Machine-learning estimates, not calculations

Formula, Functional, Remark, Work of separation [J m-2]
Mg(0001) on BaF2(110) (fluorite structure), ML-estimated r²SCAN+rVV10, this method failed a lab check: a work of adhesion's change between two substrates, 0.35
P6₃/mmc Tc(0001) on C2/m In₂Ge₂O₇(010), ML-estimated r²SCAN+rVV10, this method failed a lab check: work of separation, 1.87
P6₃/mmc Hf(101̄0) on P4/mmm CoPt(001), ML-estimated r²SCAN+rVV10, -, 5.3
I4̄2m Cu₂CdSiTe₄(001) on P6₃cm GdInO₃(101̄0), ML-estimated r²SCAN+rVV10, -, 0.71